Predictions of a model fitted to DFT for real and hypothetical materials (not first-principles results).

crystal & symmetry & system & method & remark & defect formation energy E^f for a mid-gap Fermi level [eV] \\
\hline
MgSiP$_2$ (magnesium silicon phosphide) & I-42d & Sb substituting for Mg, in the growth regime where the defect forms most readily & ML-r2SCAN with HSE06 band edges & further charges may be stable & 1.26 \\
Ca6Bi2AsP & P21/c & Co on Ca's site, in the growth that favours it most & ML-r2SCAN+rVV10 with HSE06 band edges & further charges may be stable & 2.10 \\
W$_2$O$_3$(PO$_4$)$_2$ & Pnma & vanadium substituting for W, in the growth regime where the defect forms most readily & ML-r2SCAN with HSE06 band edges & further charges may be stable & 1.55 \\
CuAl2O4 & Fd-3m & interstitial Cu, in the growth that favours it most & ML-r2SCAN with HSE06 band edges & further charges may be stable & 3.32 \\